formula; symmetry; case; method; remark; result
glassy Ba0.35La0.33Zr0.18Si0.14O1.155N0.22; -; -; ML-r2SCAN; a learned potential made the glass; static dielectric constant 19.3
rhombohedral Ca3V2O8(0001) with an orthorhombic PtSi(011) overlayer; -; -; ML-r²SCAN+rVV10 with HSE06 band edges; this method failed a lab check; electron barrier 0.74 eV
Br2SeS2O2 (20-1) surface; C2/c; -; ML-r²SCAN+rVV10; -; surface energy 0.19 J/m²
cubic BaTe(100)/rhombohedral NaN3(01-12); -; -; ML-r²SCAN+rVV10 with HSE06 band edges; -; valence offset (film less substrate) 2.05 eV
K4TiO4; P-1; -; ML-r2SCAN; -; electronic permittivity 2.65
Ga8Bi7Sb (100) surface; F-43m; -; ML-r²SCAN+rVV10; -; work function 4.30 eV
Cs4NiP2S8 (1-20) surface; P-1; -; ML-r²SCAN+rVV10; -; ionization energy 3.97 eV
glassy (Y2O3)0.639(CaO)0.361; -; -; ML-r²SCAN+rVV10; a learned potential made the glass; density 4.62 g/cm³
P4/mmm FePt(101) on Fd-3m NdPt2(111), fit 4; -; -; ML-r²SCAN+rVV10; this method failed a lab check; work of separation 3.56 J/m²
Zn2TeSe; P3m1; Tb on Zn's site; ML-r²SCAN+rVV10 with HSE06 band edges; "further charges may be stable; 4f levels left out"; transition level above valence band (+1/0) 1.41 eV
Fm-3m ScSb(100) on Fm-3m Fe3Al(100); -; -; ML-r²SCAN+rVV10; this method failed a lab check; work of separation 2.39 J/m²
TiNb2AuN (110) surface; P4/mmm; -; ML-r2SCAN; -; surface energy 2.28 J/m²
YFeBe4; Pmma; -; ML-r2SCAN; -; plasma frequency 2.96 eV
Ca2SbSn; P4/mmm; -; ML-r2SCAN; -; plasma frequency 6.07 eV
CaZn3Sb2Se3; P2221; -; ML-r²SCAN+rVV10; -; formation energy -0.81 eV per atom
Ta3Ni4Si4; Immm; -; ML-r2SCAN; -; estimated band gap 0.00 eV
iridium; Fm-3m; Ba as a dilute alloying solute; ML-r2SCAN; -; heat of solution from its element 5.51 eV
amorphous Bi60Zr40 oxide; -; -; ML-r²SCAN+rVV10; a learned potential made the glass; density 7.34 g/cm³
In0.5Ga0.5P/GaAs0.3125P0.6875 on GaAs(001); -; -; ML-HSE06 with spin–orbit coupling; this method failed a lab check; hole barrier from the first layer into the second -0.28 eV
glassy Si24As14Se62; -; -; ML-r²SCAN+D3; a learned potential made the glass; estimated gap without tail states 2.16 eV
In0.5625Ga0.4375As0.6875Sb0.3125/In0.875Al0.125As0.9375Sb0.0625 heterojunction, (001) orientation, at the in-plane lattice constant of In0.6875Ga0.3125As; -; -; ML-HSE06 with spin–orbit coupling; this method failed a lab check; electron barrier from the first layer into the second -0.11 eV
amorphous Si85Mg11B4 oxynitride with 25% N; -; -; ML-r²SCAN+rVV10; a learned potential made the glass; Young's modulus 105 GPa
Zr-terminated Zr2SnC(0001)–Al(001) interface; -; -; ML-r²SCAN+rVV10; this method failed a lab check; work of separation 3.66 J/m²
Na5Tb3Bi2O10; P-1; -; ML-r²SCAN+rVV10, quasi-harmonic to first order; -; mean linear thermal expansion at 300 K by r2SCAN 9.0 10⁻⁶/K
Ba2RuO6; P21/c; (001) surface; ML-r2SCAN; -; surface energy 0.42 J/m²
Ni3Mo2O9 (001) surface; Pnma; from the bulk band edges; ML-HSE06; -; ionization energy 8.60 eV
palladium; -; Hf as a dilute alloying solute; ML-r2SCAN; -; heat of solution from its element -3.78 eV
Fm-3m CeO2(111) on F-43m CdSe(110); -; -; ML-r²SCAN+rVV10; this method failed a lab check; work of separation 0.53 J/m²
Si1−xGex (x = 0.875)/Si1−xGex (x = 0.3125) heterojunction, (001) orientation, at the in-plane lattice constant of Si0.5Ge0.5; -; -; ML-HSE06 with spin–orbit coupling; this method failed a lab check; electron barrier from the first layer into the second -0.38 eV
Nb6BiTi; Pm-3; -; ML-r2SCAN; -; shear modulus 62 GPa
glassy As8Te92; -; -; ML-r²SCAN+rVV10; a learned potential made the glass; density 5.70 g/cm³
BrBi3; P63/mmc; (10-11) surface; ML-r²SCAN+rVV10; -; work function 4.27 eV